formula	symmetry	system	functional	remark	result
monoclinic TaWS4	Pm	-	ML-r2SCAN+rVV10	-	cohesive energy 5.9 eV/atom
monoclinic CsNaAgCl3	P2_1/m	-	ML-r2SCAN+SOC	-	r2SCAN gap with the coupling 3.1 eV
Ca2Pd4GaSi3	P-4m2	-	ML-DFT-r2SCAN	-	colour CIELAB (L*) 86
orthorhombic CuPt8In2	Immm	-	ML-DFT-r2SCAN	-	absorption of a small sphere in water (400 to 700 nm) 16 μm²/μm³
amorphous Co-H (20 at.% H, balance Co, mass density 2.129 g cm⁻³)	-	-	ML-r2SCAN+rVV10	a learned potential made the glass	mean bond length 2.23 Å
orthorhombic Be(SH)2	P2_12_12_1	at 300 K	ML-DFT-r2SCAN	-	frequency below which heat is carried (90%) 151 cm-1
monoclinic Cs5TlF6	C2/m	-	ML-r2SCAN+SOC	-	valence spin splitting coefficient α 0.000 eV Å
cubic SrTaF7	Pa-3	at 300 K	ML-DFT-r2SCAN	-	median free path (heat carriers) 6 nm
tetragonal LiCd2InSe4	I-42m	-	ML-r2SCAN+rVV10 shifted to the HSE06 gap	-	onset of direct absorption at 1 per μm 2.1 eV
tetragonal Hf3Mg21Ga16Ir24	I-4m2	-	ML-DFT-r2SCAN	-	lead of parallel spins over the best other order 0 meV per magnetic atom
La4ZrTiCd2Se10	R-3m	-	ML-r2SCAN+rVV10	-	volume 27 Å³ per atom
BaSrLu4Se8	I4/m	-	ML-r2SCAN+rVV10	-	vibrational free energy (600 K) -208 meV/atom
Al4C2TeS	I-4	-	ML-DFT-r2SCAN	-	size of hydrostatic d 0.0 pC/N
trigonal Pt2Cu	P-3m1	-	ML-DFT-r2SCAN	-	log moment slope with log volume 4.0
Ga2AsSb(110) contacted by Ni5Ga3	-	-	ML-r2SCAN with HSE06 band edges	this method failed a lab check	hole barrier 0.3 eV
SmHoInGaSb4	Pm	-	ML-r2SCAN+rVV10	-	resistivity times mean free path along worst axis 124 ×10⁻¹⁶ Ω m²